crystal	space group	system	theory	remark	result
Ta2ReCoAl2	C2/m	-	ML-r²SCAN	-	predicted bandgap energy 0.00 eV
CsBeVS3	P63/mmc	-	ML-r²SCAN	-	hole effective mass 2.70 mₑ
SiGe (Ge fraction 0.875)–GeSn (Sn fraction 0.03125) heterointerface, pseudomorphic on Si₀.₅Ge₀.₅(001)	-	-	ML-HSE06 + SOC	this method failed a lab check	electron barrier from Si₀.₁₂₅Ge₀.₈₇₅ into Ge₀.₉₆₈₇₅Sn₀.₀₃₁₂₅ -0.02 eV
MnPdAu2	P4/mmm	-	ML-r²SCAN	-	modulus of elasticity in shear 47.2 GPa
Na6SrBi2Pb3F26	P-1	-	ML-r²SCAN, quasi-harmonic to first order	-	direction-averaged linear expansion coefficient αL(300 K) computed with the r2SCAN functional 24.6 10⁻⁶/K
non-crystalline 63.9ZnO·17.7In₂O₃·9.5Ga₂O₃·8.8Al₂O₃	-	-	ML-r²SCAN+rVV10	a learned potential made the glass	formation energy relative to the pure elements -1.91 eV/atom
Ga₂Hf₂Mg	P4/mbm, #127	-	ML-r²SCAN	-	bulk resistivity at room temperature 41.2 uOhm cm
BiMg₂AsO₆	Cmc2₁, #36	-	ML-HSE06	-	ion-clamped dielectric constant 3.54
In₀.₅₆₂₅Al₀.₀₆₂₅Ga₀.₃₇₅As–AlGaSb (Al fraction 0.25) heterointerface, pseudomorphic on Al₀.₃₇₅Ga₀.₆₂₅Sb(001)	-	-	ML-HSE06 + SOC	this method failed a lab check	electron barrier from In₀.₅₆₂₅Al₀.₀₆₂₅Ga₀.₃₇₅As into Al₀.₂₅Ga₀.₇₅Sb 0.98 eV
ε-Cu₁₅Si₄(100) with an orthorhombic SrRuO₃(010) overlayer	-	-	ML-r²SCAN+rVV10	this method failed a lab check	separation work 2.50 J m⁻²
Sn₆Ru₄Ca	I-42m, #121	-	ML-r²SCAN	-	compression modulus 120 GPa
Be₂GeSiAs₄	I-4, #82	Li_Be defect	ML-r²SCAN with HSE06 band edges	further charges may be stable	(0/−1) CTL above the VBM 0.03 eV
hexagonal MoN(10-11) with an orthorhombic CrB(021) overlayer, lattice match 3	-	-	ML-r²SCAN+rVV10	this method failed a lab check	separation work 5.00 J m⁻²
Si0.90625Sn0.09375/In0.4375Ga0.5625As0.9375P0.0625 on ZnS0.4Te0.6(110)	-	-	ML-HSE06 + SOC	this method failed a lab check	electron barrier from Si₀.₉₀₆₂₅Sn₀.₀₉₃₇₅ into In₀.₄₃₇₅Ga₀.₅₆₂₅As₀.₉₃₇₅P₀.₀₆₂₅ -0.01 eV
cubic CsBr(110) with a hexagonal Pt₂Ge(10-10) overlayer	-	-	ML-r²SCAN+rVV10	this method failed a lab check	separation work 0.53 J m⁻²
Cs₃₀Te₆Se₄O₅	Pc, #7	-	ML-r²SCAN+rVV10	-	predicted bandgap energy 1.75 eV
non-crystalline 22.4Al₂O₃·42.1SiO₂·26.3MgO·9.2Y₂O₃	-	-	an ML model of a learned potential	-	mass per unit volume 3.07 g/cm³
PdPt2In4	R-3m	-	ML-r²SCAN	-	predicted bandgap energy 0.00 eV
γ-AlLiO₂	-	-	ML-HSE06	-	predicted bandgap energy 6.48 eV
CoFeMnS₂B₂	P2/m, #10	-	ML-r²SCAN	-	predicted bandgap energy 0.00 eV
Sc₂Ge₂O₇(11-1) surface	C2/m, #12	-	ML-r²SCAN	-	surface energy per unit area 1.10 J m⁻²
non-crystalline Si₆₇N₃₃ (mass density 2.443 g cm⁻³)	-	-	ML-r²SCAN+rVV10	a learned potential made the glass	modulus of elasticity 149 GPa
orthorhombic MoO₃(100) with a tetragonal HgCdTe₂(100) [zincblende (110)] overlayer	-	-	ML-r²SCAN+rVV10	this method failed a lab check	separation work 0.21 J m⁻²
BiSn₄In₇(100) surface	C2/m, #12	-	ML-r²SCAN	-	surface energy per unit area 0.34 J m⁻²